Values estimated by a neural network (not first-principles results).

Calculations on the β-gallia-structured Ga$_2$O$_3$(100)–Li(110) interface with ML-r2SCAN+rVV10 with HSE06 band edges yield an electron injection barrier of -0.1 eV.

Calculations on the Ca-Y-Ga-Cu compound Ca$_7$YGa$_6$Cu$_2$ (Fmmm, no. 69) with ML-r2SCAN yield a shear modulus G of 26 GPa.

With ML-r2SCAN, we obtain for Ca$_3$BeSb$_2$TeS$_9$ (Pnna, no. 52) a valence-band hole effective mass of 2.7 m₀.

Calculations on Re3O4F (P-1) with ML-r2SCAN+rVV10 yield a K$_0$ of 103 GPa.

Calculations on Fm-3m Pb(111) on R-3m PtTe(0001) with ML-r2SCAN+rVV10 (remark: this method failed a lab check) yield a separation work of 0.7 J m⁻².

With ML-r2SCAN, we obtain for a (0001) slab of GdTi$_2$N$_3$ (gadolinium titanium nitride) (P$\bar{3}$m1, no. 164) a surface energy per unit area of 1.9 J m⁻².

With ML-r2SCAN+rVV10, we obtain for C$_9$H$_{14}$ClNO$_6$ (C2/c, no. 15) (remark: without LO-TO splitting) a highest optical phonon frequency at Γ of 3329 cm^-1.

Calculations on Ga and Pt on each other's sites in Pt5Zn2Ga (Pbam) (charge: 0) with ML-r2SCAN yield an energy cost of swapping two nearby atoms of 1.4 eV.

Calculations on a (11$\bar{1}$) slab of SrCaLa$_4$Se$_8$ (strontium calcium lanthanum selenide) (P2/m, no. 10) with ML-r2SCAN+rVV10 yield an ionization potential of 5.4 eV.

Calculations on the Zr-terminated SrZrO$_3$(101)–Cu(001) interface with ML-r2SCAN+rVV10 with HSE06 band edges yield an electron injection barrier of 1.9 eV.

With an ML model of a dielectric-dependent hybrid with spin–orbit coupling, we obtain for the Pb$_{0.5}$Ba$_{0.5}$TiO$_3$/BaZrO$_3$ heterojunction on a (001) NdGaO$_3$ substrate (remark: this method failed a lab check) a conduction band step from Ba$_{0.5}$Pb$_{0.5}$TiO$_3$ to BaZrO$_3$ of 1.4 eV.

Calculations on P42/ncm AuI(001) on Ia-3 In2O3(100) with ML-r2SCAN+rVV10 (remark: this method failed a lab check) yield a separation work of 0.6 J m⁻².

Calculations on the (201) surface of ScHf3As4 (Cmmm) with ML-r2SCAN yield an E$_{ads}$(S) from r2SCAN of -1.3 eV.

With ML-HSE06+D3, we obtain for Ga$_2$O$_5$ (gallium oxide) (C2/c, no. 15) a formation energy from the elements of -1.2 eV/atom.

Calculations on interstitial H in LiAlSi2As4 (Pc) (in the growth that favours it most) with ML-r2SCAN+rVV10 with HSE06 band edges (remark: further charges may be stable) yield a ΔH$_f$ (E$_F$ = E$_{VBM}$ + E$_g$/2) of 1.6 eV.

Calculations on amorphous Ga86In8Zn6 oxide with ML-r2SCAN (remark: a learned potential made the glass) yield an ε(0) of 12.

Calculations on amorphous Sb14Ge7Se71Te8 with ML-r2SCAN+D3 (remark: a learned potential made the glass) yield an energy of formation of 0.0 eV/atom.

With ML-RPBE, we obtain for the (110) surface of K2Li2ZrSe4 (Im-3m) a DFT (RPBE) adsorption energy for H* of 1.0 eV.

With ML-r2SCAN+rVV10 with HSE06 band edges, we obtain for a Ba substitutional on Rb (BaRb) in RbYS$_2$ (rubidium yttrium sulfide) (R$\bar{3}$m, no. 166) (remark: further charges may be stable) a transition level ε(+1/0) measured from the VBM of 3.2 eV.

With ML-HSE06, we obtain for Be on B's site in CuBSe2 (Pna21) (remark: further charges may be stable) a transition level ε(0/−1) measured from the VBM of 0.0 eV.

With ML-HSE06, we obtain for La$_2$Co$_2$Te (lanthanum cobalt telluride) (Fmm2, no. 42) a predicted band gap of 0.0 eV.

Calculations on N on Se's site in GaSe (P-6m2) with ML-HSE06 (remark: further charges may be stable) yield a transition level ε(0/−1) measured from the VBM of 0.2 eV.

Calculations on Ce$_2$Sc$_2$Zn$_3$Mo$_2$C$_3$ (P$\bar{6}$m2, no. 187) with ML-r2SCAN yield a shear modulus G of 49 GPa.

With ML-r2SCAN, we obtain for Na$_2$MgGeS$_4$ (P4$_2$cm, no. 101) a clamped-ion dielectric permittivity ε(∞) of 4.0.

With ML-r2SCAN+rVV10, we obtain for a (010) slab of ordered CdSe$_{0.8}$S$_{0.2}$ (Imm2, no. 44) an ionization potential of 6.0 eV.

With ML-r2SCAN with HSE06 band edges, we obtain for O-terminated diamond(111) with a Mo$_8$P$_5$ overlayer (remark: this method failed a lab check) an electron injection barrier of 3.5 eV.

With ML-r2SCAN+rVV10, we obtain for a cubic GaSb(110)/tetragonal Sr$_4$P$_2$O(001) stack (remark: this method failed a lab check) a separation work of 0.6 J m⁻².

With ML-r2SCAN, we obtain for ScAmO3 (Pnma) a shear modulus G of 79 GPa.

With ML-r2SCAN, we obtain for SnZn2AgAu (I4mm) a K$_0$ of 87 GPa.

With ML-HSE06 on a learned potential's paths, we obtain for Sr migration by the interstitial mechanism in SrZrSi3O9 (P212121) (charge: 2, path: the easiest) a migration barrier E$_m$ of 2.0 eV.

With ML-HSE06, we obtain for Ta vacancy in GdY3Ta3NbO16 (P21/c) (remark: further charges may be stable) a transition level ε(0/−1) measured from the VBM of 1.8 eV.

With ML-HSE06, we obtain for sodalite-type Mg$_4$P$_6$SN$_{12}$ a clamped-ion dielectric permittivity ε(∞) of 3.7.